Surrogate-model predictions

ML-predicted r²SCAN+rVV10 gives hexagonal ScTe(10-10)/trigonal MgI2(0001) (remark: this method failed a lab check: work of separation) a W_sep of 0.17 J m⁻².
ML-predicted r²SCAN+rVV10 predicts that cubic LiZn(100)/hexagonal WC(10-10) has a W_sep of 2.6 J m⁻².
ML-predicted r²SCAN+rVV10 predicts that ζ-Fe2N-type V2C(010)/tetragonal Pt2Si(112) has a W_sep of 3.73 J m⁻².
ML-predicted r²SCAN+rVV10 predicts that rutile-type IrO2(110)/B1 ThSe(100) has a W_sep of 4.46 J m⁻².
ML-predicted r²SCAN+rVV10 gives Pm-3m CsPbCl3(100) on P4/nmm CaHCl(001) a W_sep of 0.29 J m⁻².
ML-predicted r²SCAN+rVV10 predicts that tetragonal Ni2B(110)/wolframite-type InNbO4(010) (remark: this method failed a lab check: work of separation) has a W_sep of 1.87 J m⁻².
ML-predicted r²SCAN+rVV10 gives M-GdNbO4(010)/trigonal MgO2H2(0001) a W_sep of 0.39 J m⁻².
ML-predicted r²SCAN+rVV10 predicts that La(001) on top of Ru-ended caesium chloride-type RuSi(111) (remark: this method has passed no lab check, and failed one on pairs that react) has a W_sep of 3.75 J m⁻².
ML-predicted r²SCAN+rVV10 predicts that cubic TiC(100)/tetragonal Sr3Ti2O7(001) (remark: this method failed a lab check: work of separation) has a W_sep of 0.78 J m⁻².
ML-predicted r²SCAN+rVV10 predicts that Rh(111) on top of scheelite-type LiYF4(112) (remark: this method failed a lab check: a work of adhesion's change between two substrates) has a W_sep of 0.59 J m⁻².
ML-predicted r²SCAN+rVV10 predicts that cubic LaRh2(111)/hexagonal Tc(0001) has a W_sep of 3.26 J m⁻².
ML-predicted r²SCAN+rVV10 predicts that rhombohedral Ti2O3(0001)/cubic HoTl(111) has a W_sep of 2.61 J m⁻².
ML-predicted r²SCAN+rVV10 predicts that CrSi2-type NbGe2(10-11)/fcc Cu(110) has a W_sep of 2.91 J m⁻².
ML-predicted r²SCAN+rVV10 predicts that hexagonal AuSn(10-11)/tetragonal AlInP2(100) [zincblende (110)] (remark: this method failed a lab check: work of separation) has a W_sep of 1.01 J m⁻².
ML-predicted r²SCAN+rVV10 gives Fd-3m PrMg2(100) on Fm-3m NbN(100) a W_sep of 2.2 J m⁻².
ML-predicted r²SCAN+rVV10 predicts that γ-Ni(100)/orthorhombic YSi(010) has a W_sep of 2.78 J m⁻².
ML-predicted r²SCAN+rVV10 predicts that orthorhombic V3B4(001)/cubic CdS(110) (remark: this method failed a lab check: work of separation) has a W_sep of 2.04 J m⁻².
ML-predicted r²SCAN+rVV10 predicts that cubic PbTe(110)/cubic Cu3TaSe4(110) has a W_sep of 0.66 J m⁻².
ML-predicted r²SCAN+rVV10 gives cubic FeCo(110)/cubic BaZrO3(110) (remark: this method failed a lab check: work of separation) a W_sep of 1.6 J m⁻².
ML-predicted r²SCAN+rVV10 predicts that cubic CdS(110)/orthorhombic K2S3(100) has a W_sep of 0.63 J m⁻².
ML-predicted r²SCAN+rVV10 predicts that SnSe(010) (Cmcm)/tetragonal Na2HgO2(001) has a W_sep of 0.33 J m⁻².
ML-predicted r²SCAN+rVV10 gives Ru(0001) on top of B-ended aluminium diboride-type YB2(0001) (remark: this method has passed no lab check, and failed one on pairs that react) a W_sep of 5.95 J m⁻².
ML-predicted r²SCAN+rVV10 gives orthorhombic Pt2Ge3(001)/hexagonal CdS(10-10) (remark: this method failed a lab check: work of separation) a W_sep of 0.94 J m⁻².
ML-predicted r²SCAN+rVV10 gives tetragonal MnAl(001)/orthorhombic AlInN2(100) [wurtzite (11-20)] (remark: this method failed a lab check: work of separation) a W_sep of 2.69 J m⁻².